Estimates for ideal, clean interfaces

ML-r2SCAN+rVV10 gives the V₂AlC (101̄0) [P6₃/mmc]/GaO₂H (100) [Pnma] interface (remark: this method failed a lab check: work of separation) a work of separation W_sep of 1.03 J/m^2.